Rough figures, taken from calculations and perturbed at random.

Evaluating the segregation energy (from the interior of GaAs) for Cu as an interstitial at the interface of AlAs on GaAs(001) (0.78×10¹⁴ per cm²) with approximate DFT (r2SCAN) gives about 0.0 eV.
In approximate hybrid DFT (HSE06), the segregation energy (from the interior of In0.5Ga0.5As) associated with substitutional Ge on the Ga or In site at the In0.5Ga0.5As/InP(001) heterointerface (1.43×10¹⁴ atoms/cm²) is about -0.01 eV.
The approximate DFT (r2SCAN) value of the segregation energy (from the interior of In0.25Ga0.75N) for substitutional Se on the N site at the In0.25Ga0.75N/GaN(0001) interface (2.85×10¹⁴ atoms/cm²) is -0.14 eV.
Evaluating the segregation energy (from the interior of Si0.75Ge0.25) for As substituting for Ge or Si at the Si0.75Ge0.25/Si(001) heterointerface (1.69×10¹⁴ atoms/cm²) (remark: the alloy is an ordered stand-in) with approximate hybrid DFT (HSE06) gives about 0.0 eV.
The entry for B in place of Ge or Si at the interface of Si0.75Ge0.25 on Si(110) (1.19×10¹⁴ per cm²) (remark: the alloy is an ordered stand-in) records the approximate hybrid DFT (HSE06) segregation energy (from the interior of Si0.75Ge0.25) as 0.1 eV.
As for O as an interstitial at the interface of Si0.5Ge0.5 on Ge(001) (1.55×10¹⁴ per cm²) (remark: the alloy is an ordered stand-in), the segregation energy (from the interior of Si0.5Ge0.5) with approximate DFT (r2SCAN) comes out at about -0.10 eV.
The table lists the approximate hybrid DFT (HSE06) segregation energy (from the interior of Si) for Al in place of Ge or Si at the interface of Ge on Si(001) (1.69×10¹⁴ per cm²) as -0.65 eV.
In this work, the segregation energy (from the interior of Si0.5Ge0.5) for Si0.5Ge0.5 on Ge(001) with a substitutional Te impurity (Ge or Si site) at the interface (0.78×10¹⁴ atoms/cm²) (remark: the alloy is an ordered stand-in) at the approximate DFT (r2SCAN) level is 0.11 eV.
According to approximate DFT (r2SCAN), the segregation energy (from the interior of Si) for P in place of Ge or Si at the interface of Ge on Si(001) (1.69×10¹⁴ per cm²) equals 0.08 eV.
Property: segregation energy (from the interior of InP); system: Be in place of Ga or In at the interface of In0.5Ga0.5As on InP(001) (1.43×10¹⁴ per cm²); approximate hybrid DFT (HSE06) value: -0.29 eV.
The approximate hybrid DFT (HSE06) number for the segregation energy (from the interior of Si) of Se in place of Ge or Si at the interface of Si0.5Ge0.5 on Si(111) (1.95×10¹⁴ per cm²) (remark: the alloy is an ordered stand-in) is 0.06 eV.
Based on approximate DFT (r2SCAN), the segregation energy (from the interior of GaAs) for substitutional Zn on the Al or Ga site at the Al0.5Ga0.5As/GaAs(001) heterointerface (0.78×10¹⁴ atoms/cm²) is estimated at about 0.03 eV.
The approximate hybrid DFT (HSE06) data give the segregation energy (from the interior of Si) for Zn_Ge or Zn_Si at the interface between Si and the Si0.75Ge0.25(001) substrate (1.66×10¹⁴ atoms/cm²) (remark: the alloy is an ordered stand-in) as -0.35 eV.
In the approximate hybrid DFT (HSE06) description of substitutional Mg on Ge or Si sites at the Ge/Si(110) interface (1.59×10¹⁴ atoms/cm²), the segregation energy (from the interior of Ge) is about 0.07 eV.
Modelling Sn in place of Ge or Si at the interface of Si0.5Ge0.5 on Si(110) (1.19×10¹⁴ per cm²) (remark: the alloy is an ordered stand-in) with approximate DFT (r2SCAN), one finds that the segregation energy (from the interior of Si0.5Ge0.5) is -0.01 eV.
[approximate DFT (r2SCAN)] The segregation energy (from the interior of Si) for Li as an interstitial at the interface of Ge on Si(001) (1.69×10¹⁴ per cm²) is about -0.08 eV.
For the segregation energy (from the interior of GaN) of substitutional C on the N site at the Al0.25Ga0.75N/GaN(0001) interface (2.85×10¹⁴ atoms/cm²), approximate DFT (r2SCAN) yields -0.1 eV.
